According to ML-r²SCAN, CsFe3S5 (space group C2/m) has an effective mass of electrons of 7 mₑ.
According to ML-r²SCAN, GaLaBa2S5 (space group P-1) has an effective mass of electrons of 0.7 mₑ.
According to ML-r²SCAN, Ca3Al8RhO16 (space group Cm) has an effective mass of electrons of 12 mₑ.
According to ML-r²SCAN, LiBeH3 (space group P21/c) has an effective mass of electrons of 0.7 mₑ.
At the ML-r²SCAN level, RuInCu2O6 (space group P-1) shows an effective mass of electrons of 2.7 mₑ.
At the ML-r²SCAN+rVV10 level, Ga2HgSe2 (space group P-6m2) shows an effective mass of electrons of 0.22 mₑ.
At the ML-r²SCAN+rVV10 level, SnMnSrS4 (space group Fdd2) shows an effective mass of electrons of 2.0 mₑ.
According to ML-HSE06 + spin-orbit coupling, Al4CdSb4S (space group R3m) has an effective mass of electrons of 0.20 mₑ.
According to ML-r²SCAN+rVV10, Pb2TlCl5 (space group P21/c) has an effective mass of electrons of 1.0 mₑ.
At the ML-r²SCAN level, Mo2LaRbO8 (space group Pbcn) shows an effective mass of electrons of 4 mₑ.
According to ML-r²SCAN+U, MnBiF6 (space group C2/m) has an effective mass of electrons of 3 mₑ.
At the ML-r²SCAN level, HfCu2SeS2 (space group C2/m) shows an effective mass of electrons of 0.8 mₑ.
According to ML-r²SCAN, SnN2O6 (space group P-3m1) has an effective mass of electrons of 2.0 mₑ.
At the ML-r²SCAN level, Rh3FeLi4Se4S4 (space group P-3) shows an effective mass of electrons of 4 mₑ.
According to ML-r²SCAN, Ti2MgBaGe2O10 (space group P21) has an effective mass of electrons of 2.5 mₑ.
According to ML-r²SCAN, Na2BO3H (space group Pnma) has an effective mass of electrons of 0.5 mₑ.
According to ML-r²SCAN+rVV10, B30H24MnN4O8 (space group P4/n) has an effective mass of electrons of 7 mₑ.
At the ML-HSE06 with spin-orbit coupling where it matters, over all directions level, GaScO3 (space group R-3c) shows an effective mass of electrons of 0.6 mₑ.
According to ML-r²SCAN+rVV10, Gd4O4Se3 (space group Amm2) has an effective mass of electrons of 0.26 mₑ.
According to ML-r²SCAN+U, PtNi2O4 (space group Pbam) has an effective mass of electrons of 1.3 mₑ.
According to ML-r²SCAN+rVV10, C10H10AgClN4O4S (space group P21212) has an effective mass of electrons of 7 mₑ.
According to ML-r²SCAN+rVV10, BeCd4Te5 (space group I-4) has an effective mass of electrons of 0.13 mₑ.
At the ML-r²SCAN+rVV10 level, Tl2Sn7HgI2F18 (space group P21) shows an effective mass of electrons of 1.8 mₑ.
According to ML-r²SCAN, MgNaAsO4 (space group Cmcm) has an effective mass of electrons of 0.4 mₑ.
According to ML-r²SCAN, AlScAg2O4 (space group P2/m) has an effective mass of electrons of 0.6 mₑ.
At the ML-r²SCAN+rVV10 level, Ga2Ge7Te5C7 (space group P1) shows an effective mass of electrons of 0.3 mₑ.
At the ML-r²SCAN level, Ga2CrB2S2O7 (space group I41/acd) shows an effective mass of electrons of 7 mₑ.
At the ML-r²SCAN level, LaTlNa2F8 (space group P2/m) shows an effective mass of electrons of 1.0 mₑ.
According to ML-r²SCAN+rVV10, Al2SrS4 (space group Cccm) has an effective mass of electrons of 0.6 mₑ.
At the ML-r²SCAN+U level, AuBiCoYO6 (space group P21/c) shows an effective mass of electrons of 3 mₑ.
At the ML-r²SCAN+rVV10 level, Rb2GeSe3 (space group P-1) shows an effective mass of electrons of 1.3 mₑ.
At the ML-r²SCAN level, TiRb2O3 (space group Fm-3m) shows an effective mass of electrons of 1.7 mₑ.